Machine-learning estimates, not calculations

## monoclinic HfO2, one N atom in an interstitial position adjacent to the Co interstitial
estimated HSE06 results
E_B (neutral): 2.46 eV